Approximate values from a learned model:

## BiGa2BO6 (space group C2/c)
ML-r²SCAN results
conduction-band effective mass: 1.3 m₀

## monoclinic calcium zinc ruthenium chloride CaZn2RuCl10 (space group C2/m, #12)
ML-r2SCAN+rVV10 results
conduction-band effective mass: 17 m₀

## hexagonal iron indium gallium oxide Fe6In7GaO21 (space group P63/m, #176)
ML-r2SCAN+U+rVV10 results
conduction-band effective mass: 1.4 m₀

## TlHgSe (space group Cm)
ML-r2SCAN+rVV10 results
conduction-band effective mass: 0.3 m₀

## monoclinic F2LaNpRbSe4 (space group P21/m, #11)
ML-r2SCAN+rVV10 results
conduction-band effective mass: 7 m₀

## triclinic CaO10Se2V2 (space group P-1, #2)
ML-r2SCAN+U results
conduction-band effective mass: 6 m₀

## orthorhombic K2ZnSn intermetallic (space group Cmcm, #63)
ML-r²SCAN results
conduction-band effective mass: 0.7 m₀

## trigonal lanthanum gadolinium sodium oxide LaGdNa2O4 (space group P-3m1, #164)
ML-r²SCAN results
conduction-band effective mass: 0.8 m₀